1. tetragonal LiEr₃In₄ [P4/mmm], (110) surface: ML-r²SCAN+rVV10 γ_surf 1.14 J/m2
2. Hf₂Au on 6H-SiC (000-1): ML-r²SCAN with HSE06 band edges (remark: this method failed a lab check) Φ_Bn 0.80 eV